Output of a DFT surrogate for possibly hypothetical materials (not calculations).

[ML-DD-RSH-CAM] silver indium selenide [I4̄2d], holmium incorporated on the indium sublattice (remark: further charges may be stable; 4f levels left out): (+/0) charge transition level above the VBM = 0.01 eV
[ML-r2SCAN] Al1 Au6 Mg8 [Cmce]: Drude plasma frequency = 5.17 eV
[ML-r2SCAN+rVV10] double-layer Ta₂NiSe₆ (remark: this method failed a lab check): work of separation = 0.336 J/m²
[ML-r2SCAN] Mg1 Ni3 [Pm3̄m]: intrinsic resistivity at 300 K = 7.3 μΩ-cm
[ML-r2SCAN+rVV10 with HSE06 band edges] Cmcm FeAl₆ (001)/F4̄3m AlSb (110) Schottky contact (remark: this method failed a lab check): Schottky barrier Φn = 0.96 eV
[ML-r2SCAN] NiAs2 on 3C-SiC(001): interfacial energy σ = 1.60 J/m²
[ML-r2SCAN] Dy2 Eu1 O4 [Fd3̄m]: shear modulus G = 48.6 GPa
[ML-r2SCAN] Co2 Cr1 Pb2 W1 [Pmn2₁], (120) face: electron work function = 4.15 eV
[ML-r2SCAN with HSE06 band edges] Fe1 Mn1 O4 Y1 [P2/m], titanium incorporated on the manganese sublattice, growth conditions most conducive to defect formation (remark: further charges may be stable): formation energy with the Fermi level at midgap = 0.63 eV
[ML-HSEsol] Al3 As3 Be1 Se1 [Pmn2₁]: static dielectric constant ε0 = 9.6
[ML-HSE06 with spin–orbit coupling] Ge/Hg₀.₂₅Zn₀.₇₅S₀.₅Se₀.₅ interface, pseudomorphic on Ge(001) (remark: this method failed a lab check): valence band step from Hg₀.₂₅Zn₀.₇₅S₀.₅Se₀.₅ to Ge = 1.34 eV
[ML-r2SCAN] Ba3 Ir2 O9 Sr1 [C2/c], paired Ba-on-Sr and Sr-on-Ba antisites, charge: 0: formation energy of a close antisite pair = 1.74 eV
[ML-HSE06 with spin–orbit coupling] SiGe (Ge content 40.625%)/GaAsP (P content 50%) interface, pseudomorphic on Si₀.₅Ge₀.₅(001) (remark: this method failed a lab check): conduction band step from Si₀.₅₉₃₇₅Ge₀.₄₀₆₂₅ to GaAs₀.₅P₀.₅ = 0.43 eV
[ML-r2SCAN with HSE06's shift] W₀.₄Nb₀.₃₄Hf₀.₂₆O₂.₅₇ glass (remark: a learned potential made the glass; this method failed a lab check): predicted E_Tauc = 4.13 eV
[an ML model of the study of a defect (r2SCAN, against HSE06's band edges)] Al1 Ga3 P4 [I4̄2m], tantalum incorporated on the gallium sublattice (remark: further charges may be stable): defect formation energy E_f (EF at midgap, most favorable chemical potentials) = 2.88 eV
[ML-r2SCAN+rVV10 with HSE06 band edges] P63/mmc Mg(10-10) on R-3m BaTiF6(11-20) (remark: this method failed a lab check): Schottky barrier Φn = 0.43 eV